Predictions of a model fitted to DFT for real and hypothetical materials.

ML-r2SCAN+rVV10 with HSE06 band edges predicts that Fm-3m KCl(110) on I4/m Ba2CaWO6(112) has a conduction band step from the substrate to the film of 1.52 eV.

ML-r2SCAN+rVV10 with HSE06 band edges predicts that rhombohedral GaBO3(10-14)/cubic Si(110) has a conduction band step from the substrate to the film of 1.04 eV.

ML-r2SCAN+rVV10 with HSE06 band edges predicts that rhombohedral SmSI(0001)/trigonal CaCd2P2(0001) (remark: 4f levels left out) has a conduction band step from the substrate to the film of -0.97 eV.

ML-r2SCAN+rVV10 with HSE06 band edges predicts that cubic Cs2PtCl6(110)/AuB3N4(010) [Cm] [wurtzite (11-20)] has a conduction band step from the substrate to the film of -1.49 eV.

ML-r2SCAN+rVV10 with HSE06 band edges gives hexagonal Li3P(10-11)/cubic BaSnO3(110) a conduction band step from the substrate to the film of 1.45 eV.

ML-r2SCAN+rVV10 with HSE06 band edges predicts that cubic TiCoSb(110)/orthorhombic TlF(001) has a conduction band step from the substrate to the film of 0.16 eV.

ML-r2SCAN+rVV10 with HSE06 band edges gives F-43m ScAuSn(110) on Pbcn MgTe2O5(010), fit 2 a conduction band step from the substrate to the film of -1.13 eV.

ML-r2SCAN+rVV10 with HSE06 band edges predicts that Fm-3m MgO(100) on Fm-3m Na2Se(111) has a conduction band step from the substrate to the film of 2.26 eV.

ML-r2SCAN+rVV10 with HSE06 band edges gives C2/m As2Te3(100) on P42/mnm MgF2(100) a conduction band step from the substrate to the film of -2.45 eV.

ML-r2SCAN+rVV10 with HSE06 band edges gives cubic LiCl(100)/SiO2(100) [P41212] a conduction band step from the substrate to the film of 1.30 eV.

ML-r2SCAN+rVV10 with HSE06 band edges gives tetragonal BaSrTi2O6(110) [perovskite (100)]/orthorhombic SrSiO3(010) a conduction band step from the substrate to the film of -2.09 eV.

ML-r2SCAN+rVV10 with HSE06 band edges predicts that cubic CaS(100)/cubic KMgH3(100) has a conduction band step from the substrate to the film of -0.51 eV.

ML-r2SCAN+rVV10 with HSE06 band edges predicts that P63/mmc CuScO2(10-10) on Pm-3m SrZrO3(100), fit 3 has a conduction band step from the substrate to the film of 0.24 eV.

ML-r2SCAN+rVV10 with HSE06 band edges predicts that cubic LaAlO3(100)/tetragonal BiOF(001) has a conduction band step from the substrate to the film of 1.64 eV.

ML-r2SCAN+rVV10 with HSE06 band edges gives P3121 BaZnO2(10-10) on Fd-3m La2Zr2O7(110) a conduction band step from the substrate to the film of -0.92 eV.

ML-r2SCAN+rVV10 with HSE06 band edges gives tetragonal MgF2(101)/cubic GaAs(110) a conduction band step from the substrate to the film of 2.42 eV.

ML-r2SCAN+rVV10 with HSE06 band edges gives Fm-3m PbSe(110) on F-43m BP(110) a conduction band step from the substrate to the film of -1.49 eV.

ML-r2SCAN+rVV10 with HSE06 band edges gives tetragonal CdSnAs2(101)/orthorhombic RuGa2(001) a conduction band step from the substrate to the film of -0.92 eV.

ML-r2SCAN+rVV10 with HSE06 band edges predicts that orthorhombic SrN6(113)/tetragonal Ca4Bi2O(001) has a conduction band step from the substrate to the film of 0.12 eV.

ML-r2SCAN+rVV10 with HSE06 band edges predicts that trigonal CaSb2O6(10-11)/cubic BeS(110) has a conduction band step from the substrate to the film of -1.61 eV.

ML-r2SCAN+rVV10 with HSE06 band edges predicts that trigonal BeF2(10-10)/orthorhombic TaVO5(010) has a conduction band step from the substrate to the film of 4.91 eV.

ML-r2SCAN+rVV10 with HSE06 band edges gives orthorhombic Sr2In2O5(100)/cubic ZnSe(110) a conduction band step from the substrate to the film of -0.01 eV.

ML-r2SCAN+rVV10 with HSE06 band edges predicts that cubic Mg2Ge(111)/rhombohedral MoS2(0001) has a conduction band step from the substrate to the film of 0.07 eV.

ML-r2SCAN+rVV10 with HSE06 band edges gives Cm AlGa3N4(010) [wurtzite (11-20)] on Ia-3 La2O3(110) a conduction band step from the substrate to the film of -0.05 eV.

ML-r2SCAN+rVV10 with HSE06 band edges gives P21/c As2Se3(010) on P21/c NdS2(011) (remark: 4f levels left out) a conduction band step from the substrate to the film of 0.43 eV.

ML-r2SCAN+rVV10 with HSE06 band edges predicts that cubic ZnS(110)/rhombohedral TiNb3O6(11-20) has a conduction band step from the substrate to the film of 1.11 eV.

ML-r2SCAN+rVV10 with HSE06 band edges predicts that Pbcm PbO(100) on Pnma LaCrO3(110) has a conduction band step from the substrate to the film of -1.18 eV.

ML-r2SCAN+rVV10 with HSE06 band edges gives cubic KCl(100)/tetragonal BaO2(110), lattice match 2 a conduction band step from the substrate to the film of 0.70 eV.

ML-r2SCAN+rVV10 with HSE06 band edges gives orthorhombic CaTiO3(010)/trigonal BaMg2Bi2(10-11) a conduction band step from the substrate to the film of -0.78 eV.

ML-r2SCAN+rVV10 with HSE06 band edges predicts that rhombohedral KLaS2(10-14)/trigonal Te(10-10) has a conduction band step from the substrate to the film of 1.67 eV.

ML-r2SCAN+rVV10 with HSE06 band edges predicts that P4/nmm SnO(001) on Fd-3m Ge(100) has a conduction band step from the substrate to the film of -0.76 eV.

ML-r2SCAN+rVV10 with HSE06 band edges gives cubic SrTiO3(100)/rhombohedral Th3N4(0001) a conduction band step from the substrate to the film of -1.03 eV.